formula; method; n-type Schottky barrier [eV]
corundum-structured In2O3(11−20)–Mg(0001) interface; ML-r2SCAN+rVV10 with HSE06 band edges; -0.74